# Neural-network predictions for materials that may not exist

| Compound | Space group | Functional | ΔH_f [eV/atom] |
|---|---|---|---|
| In2AlO4 | P-1 | ML-r2SCAN | -2.22 |